Estimates, from a fitted model

For each compound: ML-estimated band gap E_g [electron volts]; ML-estimated bulk modulus [GPa]
Br$_3$Rh is 1.50 23.5
Sr2Ni0.68Zn0.32WO6 (C2/m) is 3.29 152
LiDyS2 is 3.37 51
neodymium pyrogermanate (Nd$_2$Ge$_2$O$_7$) is 4.87 133
Ga$_4$GeO$_7$ is 4.49 119
Na$_2$BaS$_2$ (Ibam) is 3.70 34.3
Eu3Cs2Se4 is 2.15 29.6
Hg$_{7.5}$As$_4$Cl$_{5.97}$F$_{0.03}$ is 1.76 29.9